AgGa3Al (Pmma) by ML-r2SCAN meta-GGA → plasma frequency 7.10 eV